To the reader: each result here is what a machine-learned model estimates the named functional would give, not a calculation or measurement. Some random noise has been added.

Surrogate r2SCAN puts the interfacial dopant segregation energy for the Cd (hcp)/Si(111) heterointerface hosting the O interstitial (remark: an idealized interface) at -0.49 eV.
What does surrogate HSE06 give for the neutral complex binding energy of a pair of adjacent defects in SiGe, ordered as zinc blende (the real alloy is random) comprising a single Sc atom replacing Ge and Pd at an interstitial site? 2.6 eV.
The surrogate HSE06 result for the pair binding energy (energy of the isolated neutral defects minus that of the neutral pair) of the nearest-neighbour configuration of a single Br atom replacing S and Te occupying one S site in ZnS is about 0.6 eV.
Our surrogate HSE06 estimate of the defect binding energy (pair and separate parts all uncharged, positive means bound) for SrTiO3 (I4/mcm) containing the Sr vacancy and Au on the Sr sublattice as nearest neighbours is about -0.6 eV.
In surrogate HSE06, the binding energy (drop in energy from two distant neutral defects to one neutral pair) associated with one As atom in place of a host S atom next to the Al_i defect in ZnS (F-43m) is 4.4 eV.
The surrogate HSE06 number for the binding energy (drop in energy from two distant neutral defects to one neutral pair) of B at a site normally held by Si with Li at a site normally held by Si as its nearest neighbour in SiGe (F-43m) is 0.9 eV.
We consider W(110)/C-ended ζ-Fe2N-type W2C(110) with a sheet density of 7.5e14 S atoms per cm² between film and substrate (remark: not checked against measurements), for which the surrogate r2SCAN work of separation after relaxation is 0.6 J/m2.
Next is B at a site normally held by Al adjacent to the Sb_O substitutional defect in rhombohedral LaAlO3, where surrogate HSE06 puts the binding energy (cost of moving the two defects far apart, all species neutral) at 2.2 eV.
The surrogate HSE06 value of the pair dissociation energy (energy needed to split the neutral pair into isolated neutral defects) for a single Au interstitial in the first coordination shell of Si occupying one Ge site in Ge is 0.0 eV.
System: the interface between Pb(111) and B-ended aluminium diboride-type TaB2(0001) containing 5.4 atoms of N per square nanometre (remark: not checked against measurements); functional: surrogate r2SCAN; work of separation: 0.8 J/m².
